A fitted model's guesses for known or invented materials (not simulated directly):

Compound  Symmetry  System  Functional  Remark  Result
Au$_{2}$Pt$_{4}$Ni$_{4}$Fe  R-3m  -  ML-DFT (r2SCAN)  -  bulk modulus 206 GPa
La4In2C  I41/amd  C migration by the vacancy mechanism, path: the easiest  ML-r²SCAN on a learned potential's paths  -  migration barrier 1.9 eV
a-Ta$_{2}$O$_{5}$/SiGe insulator-semiconductor interface  -  -  ML-r²SCAN with hybrid band edges  a learned potential made the glass; this method failed a lab check  electron barrier 0.9 eV
a-Si–Li–O (29.8 at.% Si, 7 at.% Li and 63.2 at.% O)  -  -  ML-r²SCAN+rVV10  a learned potential made the glass  formation energy -2.9 eV/atom
CrS$_{2}$  P6$_{3}$/mmc  S monovacancy  ML-hybrid DFT (HSE06)  further charges may be stable  transition level above valence band (0/-1) 0.7 eV
Mg3AuIn3  C2/m  (11-4) surface  ML-DFT (r2SCAN)  -  work function 3.9 eV
ZnBaPH  P3m1  -  ML-DFT (r2SCAN)  -  predicted band gap 1.7 eV
amorphous Ti0.7Ge0.3O2 on GaP  -  -  ML-r²SCAN with hybrid band edges  a learned potential made the glass; this method failed a lab check  electron barrier 0.5 eV
CsEuF4  P21/m  -  ML-r²SCAN, quasi-harmonic to first order  -  mean linear thermal expansion at 300 K by r2SCAN 20 10⁻⁶/K
a-Bi–Al–Ge–O (20.6 at.% Bi, 16.6 at.% Al, 2.4 at.% Ge and 60.5 at.% O)  -  -  ML-r²SCAN+rVV10  a learned potential made the glass  density 6.6 g/cm³
Au$_{6}$Sn$_{2}$UCs$_{7}$S$_{11}$  Cmcm  -  ML-r²SCAN+rVV10  -  mean electron effective mass 3 m_e
Hf$_{5}$Pb$_{5}$O$_{14}$  P1  -  ML-r²SCAN+U  -  shear modulus 48 GPa
ML PdS$_{2}$ on a HfN(100) electrode  -  -  ML-r²SCAN+rVV10 with HSE06 band edges  this method failed a lab check  electron barrier 1.0 eV
amorphous SiO$_{2}$/HfO$_{2}$ stack with an oxide layer whose cations are 50% silver and 50% dysprosium  -  -  ML-DFT (r2SCAN)  a learned potential made the glass; this method failed a lab check; the HfO2 is largely crystalline  threshold shift -0.83 V
RbH(100)/SnF$_{4}$(001) heterojunction  -  -  ML-r²SCAN+rVV10 with HSE06 band edges  -  valence offset (film less substrate) 5.0 eV
crystalline Cu/a-HfSiO$_{4}$  -  -  ML-DFT (r2SCAN)  a learned potential made the glass; this method failed a lab check  effective work function 4.5 eV
CaSnTe$_{2}$  Pm  Sn vacancy diffusion, ion charge: 2, path: the easiest  ML-r²SCAN+rVV10 on a learned potential's paths  -  migration barrier 1.4 eV
a-Hf–W–Sr–O (22.4 at.% Hf, 6.7 at.% W, 2.9 at.% Sr and 67.9 at.% O)  -  -  ML-r²SCAN with HSE06's shift  a learned potential made the glass; this method failed a lab check  predicted Tauc gap 4.3 eV
Bi(0001)/GaPO$_{4}$(01−12)  -  -  ML-r²SCAN+rVV10 with HSE06 band edges  -  electron barrier 2.2 eV
junction between LaInO$_{3}$ and Sr$_{0.5}$Ca$_{0.5}$SnO$_{3}$ grown on Y$_{0.5}$Bi$_{0.5}$Al$_{0.5}$Lu$_{0.5}$O$_{3}$(001)  -  -  an ML model of a dielectric-dependent hybrid + spin-orbit coupling  this method failed a lab check  electron barrier from the first layer into the second -1.1 eV
AlGa$_{6}$Y  P4/mmm  -  ML-DFT (r2SCAN)  -  formation energy -0.2 eV/atom
SnCo$_{2}$Ti$_{2}$Te  I-42d  Co self-interstitial  ML-hybrid DFT (HSE06)  further charges may be stable  transition level above valence band (+1/0) 0.9 eV
WSnTiO$_{7}$  P-1  -  ML-DFT (r2SCAN)  -  electronic permittivity 5.1
CdTl$_{2}$SiS$_{4}$  I-42m  (114) surface plane, from the bulk band edges  ML-hybrid DFT (HSE06)  -  ionization energy 5.4 eV